# Approximate values from a learned model for possibly hypothetical materials

crystal  space group  case  theory  remark  result
tetragonal lithium lanthanum bismuth hydride (LiLaBiH)  P4/nmm  -  ML-r2SCAN meta-GGA  -  K_0 46.3 GPa
P-4m2 Si3Ge(112) [diamond structure (110)] on Pm-3m BaSnO3(110), fit 2  -  -  ML-r2SCAN+rVV10 with HSE06 band edges  -  hole barrier from Si3Ge into BaSnO3 3.03 eV
Na3Sr2Y3Ga2Pb6  F-43m  (110) surface  ML-DFT-LDA  -  work function 3.49 eV
a-(In2O3)0.357(SnO2)0.45(Al2O3)0.194  -  -  ML-r2SCAN+rVV10  a learned potential made the glass  per-atom formation energy -2.11 eV atom⁻¹
Sr8(CNTe)(SeCN)7F8  Cm  -  ML-HSE06+D3  -  predicted band gap 2.95 eV
a-As53Te41S6 (at.%)  -  -  ML-r2SCAN+rVV10  a learned potential made the glass  per-atom formation energy 0.11 eV atom⁻¹
orthorhombic AuBaSF  Cmme  Eu_Ba  ML-DD-RSH-CAM  further charges may be stable  (+/0) level relative to the valence band maximum 0.63 eV
a-Hf17As4Te79 (at.%)  -  -  ML-r2SCAN+rVV10  a learned potential made the glass  mass density (ρ) 6.28 g/cm3
cubic NbRuSb(100) with a NaCl-type TbAs(100) overlayer  -  -  ML-r2SCAN+rVV10 with HSE06 band edges  this method failed a lab check; 4f levels left out  Schottky barrier height for electrons 0.41 eV
orthorhombic Ag-Au-Zn compound Ag2Au4Zn  Cmmm  -  ML-r2SCAN meta-GGA  -  formation energy per atom -0.06 eV atom⁻¹
HfAl3 contact to α-Ga2O3(0001)  -  -  ML-r2SCAN with HSE06 band edges  this method failed a lab check  Schottky barrier height for electrons -0.06 eV
scheelite-type gadolinium vanadate  -  300 K  ML-r2SCAN meta-GGA  -  k_L (no isotope scattering) 6.4 W/(m K)